Estimated by a model fitted to DFT

wurtzite AlN, extra Mn atom between lattice sites adjacent to Si substituting for N
functional: surrogate HSE06
binding energy of the pair in charge state 0: 1.73 eV

wurtzite GaN, cadmium atom occupying a gallium site paired with zinc replacing a gallium atom
functional: estimated HSE06
remark: shallow levels aren't counted
transition level above valence band (0/-1): 0.43 eV

beta-Ga2O3 (C2/m), La occupying one Ga site and the Ga interstitial side by side
functional: ML-HSE06
binding energy (positive if they attract) (between neutral defects): 0.27 eV

zinc-blende GaAs, As_i defect directly beside Cr at an interstitial site
functional: ML-predicted HSE06
pair binding energy at total charge +2: 0.45 eV